Crystal	Symmetry	System	Theory	Remark	Formation energy (charge -1, Fermi level at VBM) [eV]
lithium dysprosium double tungstate	P2/c, monoclinic	Mg at the Dy position (MgDy), in the growth that favours it most	ML-r2SCAN with HSE06 band edges	further charges may be stable	3.20